Surrogate-model predictions for possibly hypothetical materials (not first-principles results).

ML-r²SCAN run on Zr4FeGe (101) surface (P4/mcc, #124) finished: workfunction = 3.50 eV
ML-r²SCAN run on melt-quenched amorphous (Al2O3)0.61(Ta2O5)0.39 (remark: a learned potential made the glass) finished: DC dielectric constant = 11.8
ML-r²SCAN run on TaMg on amorphous ZrO2 (remark: a learned potential made the glass) finished: work of separation with slabs frozen at the interface geometry = 2.15 J/m^2
ML-r2SCAN+rVV10 run on Nb(110) on top of TiC(110) (remark: this method failed a lab check) finished: interfacial cleavage energy = 5.36 J/m^2
ML-r2SCAN+rVV10 run on amorphous Si74W17La9 oxide (remark: a learned potential made the glass) finished: elastic modulus = 52.9 GPa
ML-r2SCAN and r2SCAN+rVV10 run on K7Zn4InSe8 (Pm, #6) finished: low-frequency dielectric constant = 10.2
ML-r²SCAN run on LaZr4CuRhSe10 (P3m1, #156) finished: plasma frequency ω_p = 1.54 eV
ML-r²SCAN run on ScMn2CrO6F5 (P2_1, #4) finished: electronic dielectric constant = 5.06
ML-r2SCAN with HSE06 band edges run on ZrGe on top of Cd2SeTe(001) (remark: this method failed a lab check) finished: electron Schottky barrier = 0.03 eV
ML-r2SCAN+rVV10 run on Hf(0001)/GaAs(110) interface (remark: this method failed a lab check) finished: work of separation (WoS) = 2.62 J/m^2
ML-r2SCAN with HSE06 band edges run on Bi2O2(SO4) (C2/c, #15), interstitial Ni, at the allowed chemical potentials that minimize its formation energy (remark: further charges may be stable) finished: formation energy with the Fermi level at midgap = 2.20 eV
ML-r²SCAN run on VB2MoW6 (P-4m2, #115) finished: plasma frequency ω_p = 4.98 eV
ML-r²SCAN run on YTa2SbO8 (I-4m2, #119) finished: electron effective mass = 1.13 m_e
ML-r2SCAN+rVV10 run on K2CdHBr5 (Cmc2_1, #36) finished: electron effective mass = 0.42 m_e
ML-r2SCAN+rVV10 run on NaErBr4 (100) surface (P2/c, #13), from the bulk band edges (remark: 4f levels left out) finished: E_vac − E_VBM = 7.45 eV
ML-r²SCAN run on InPt on amorphous HfSiO4 with 4.5 O/nm² between them (remark: a learned potential made the glass; this method failed a lab check) finished: effective work function = 5.33 eV
ML-r²SCAN run on Sb on top of GaAs(110) finished: specific interfacial energy = 0.61 J/m^2
ML-r²SCAN run on ScTiNbB6 (P6_3/mmc, #194) finished: room-temperature resistivity = 8.0 micro-ohm cm
ML-r²SCAN run on Ti(SeO3)2 (P2_1/c, #14) finished: low-frequency dielectric constant = 28.3
ML-r²SCAN run on Ni3B on top of AlGaAs2(110) finished: specific interfacial energy = 1.05 J/m^2
ML-r2SCAN+rVV10 run on Sr8PdN4 (10-14) surface (R-3m, #166) finished: workfunction = 2.56 eV
ML-r2SCAN+rVV10 with HSE06 band edges run on Sr2AlSiP (P2_1/m, #11), O replacing P (remark: further charges may be stable) finished: (0/+) thermodynamic transition level above the valence band edge = 0.63 eV
ML-r²SCAN run on Hf5Sc4Mn5ZnPd (P4/mmm) finished: formation energy per atom = -0.17 eV per atom
ML-HSEsol run on Lu15W8MoS48 (P1) finished: predicted energy band gap = 1.35 eV
ML-r2SCAN with HSE06 band edges run on ZrNi3 on top of AlP(001) (remark: this method failed a lab check) finished: electron Schottky barrier = 0.58 eV
ML-r²SCAN run on Tl3PO2 (C2/m, #12) finished: formation energy per atom = -0.89 eV per atom
ML-HSE06+SOC run on Ga0.1875In0.8125As/Al0.4375In0.5625As on a (001) In0.3125Al0.6875As substrate (remark: this method failed a lab check) finished: conduction-band offset (In0.5625Al0.4375As minus In0.8125Ga0.1875As) = 0.58 eV
an ML model of a dielectric-dependent hybrid+SOC run on KSb0.5Ta0.5O3/K0.5Na0.5Ta0.25Nb0.75O3 on a (001) KTaO3 substrate (remark: this method failed a lab check) finished: conduction-band offset (K0.5Na0.5Ta0.25Nb0.75O3 minus KTa0.5Sb0.5O3) = -1.41 eV
ML-r²SCAN run on RbLaF6 (R-3, #148) finished: low-frequency dielectric constant = 8.9
an ML model of a dielectric-dependent hybrid+SOC run on La0.5Y0.5Al0.5Sc0.5O3/SrGeO3 on Ba0.5Sr0.5TiO3(001) (remark: this method failed a lab check) finished: conduction-band offset (SrGeO3 minus La0.5Y0.5Al0.5Sc0.5O3) = -4.03 eV
ML-r2SCAN+rVV10 run on ThCl4(100)/HfSiO4(101) interface (remark: this method failed a lab check) finished: work of separation (WoS) = 0.56 J/m^2
ML-r²SCAN run on ReO3 on top of Si(001) finished: specific interfacial energy = -2.98 J/m^2